Surrogate-model predictions

estimated r²SCAN+rVV10 gives a film of Au(110) on BaF2(110) (remark: this method failed a lab check: work of separation) a work of interfacial separation of 0.45 J/m2.
estimated r²SCAN+rVV10 gives a film of Ti9Se2(010) on CaTiO3(010) (remark: this method failed a lab check: work of separation) a work of interfacial separation of 2 J/m2.
estimated r²SCAN+rVV10 gives a film of TiRu(100) on Cu2GeTe3(010) a work of interfacial separation of 2.63 J/m2.
estimated r²SCAN+rVV10 gives a film of BeTe(100) on NiO(100) a work of interfacial separation of 1.38 J/m2.
estimated r²SCAN+rVV10 gives a film of MgB7(011) on RuSb2(010) a work of interfacial separation of 1.95 J/m2.
estimated r²SCAN+rVV10 gives the interface between Ru(0001) and anti-rutile-structured Ti2N(110) (remark: this method has passed no lab check, and failed one on pairs that react) a work of separation (WoS) of 3.95 J/m2.
estimated r²SCAN+rVV10 gives a film of NbIr(110) on FeNi3(100) a work of interfacial separation of 5.33 J/m2.
estimated r²SCAN+rVV10 predicts that Pm-3m Sc3InN(100) on I4/mmm Ca4As2O(001) (remark: this method failed a lab check: work of separation) has a work of interfacial separation of 1.58 J/m2.
estimated r²SCAN+rVV10 predicts that a film of BeSe(110) on NbRuSb(110) has a work of interfacial separation of 1.02 J/m2.
estimated r²SCAN+rVV10 predicts that a film of BaAg5(11-21) on VNi3(001) has a work of interfacial separation of 2.52 J/m2.
estimated r²SCAN+rVV10 gives the interface between Co(0001) and C(001) (diamond type) (remark: this method failed its lab check) a work of separation (WoS) of 3.61 J/m2.
estimated r²SCAN+rVV10 gives Pa-3 RuS2(100) on R-3c LaAlO3(01-12) a work of interfacial separation of 0.69 J/m2.
estimated r²SCAN+rVV10 predicts that a film of Ta2C(10-10) on hexagonal Co(0001) has a work of interfacial separation of 5.2 J/m2.
estimated r²SCAN+rVV10 predicts that a film of Ga2Te5(101) on MgI2(01-11) has a work of interfacial separation of 0.19 J/m2.
estimated r²SCAN+rVV10 predicts that a film of CoSn(20-21) on YPt2(111) has a work of interfacial separation of 2.99 J/m2.
estimated r²SCAN+rVV10 predicts that a film of LaPd3(100) on Sb2Se3(101) (remark: this method failed a lab check: work of separation) has a work of interfacial separation of 1.85 J/m2.
estimated r²SCAN+rVV10 predicts that a film of Bi(01-12) on Ti3Al(0001) has a work of interfacial separation of 2.44 J/m2.
estimated r²SCAN+rVV10 gives a film of CaMoO4(112) on tetragonal HfO2(100) a work of interfacial separation of 0.96 J/m2.
estimated r²SCAN+rVV10 predicts that a film of MnBi(10-10) on TiO2(101) (I4_1/amd) (remark: this method failed a lab check: work of separation) has a work of interfacial separation of 0.41 J/m2.
estimated r²SCAN+rVV10 predicts that a film of ScRh3(100) on CuInS2(101) (remark: this method failed a lab check: work of separation) has a work of interfacial separation of 2.61 J/m2.
estimated r²SCAN+rVV10 gives a film of PdTe(10-10) on Be(10-11) a work of interfacial separation of 1.72 J/m2.
estimated r²SCAN+rVV10 gives P6/mmm MgB2(10-11) on Fm-3m CrN(100) (remark: this method failed a lab check: work of separation) a work of interfacial separation of 1.88 J/m2.
estimated r²SCAN+rVV10 gives a film of NbPd3(112) on YScO3(110) (remark: this method failed a lab check: work of separation) a work of interfacial separation of 1.89 J/m2.
estimated r²SCAN+rVV10 predicts that a film of LaNi2(100) on ZrSi2(021) has a work of interfacial separation of 3.09 J/m2.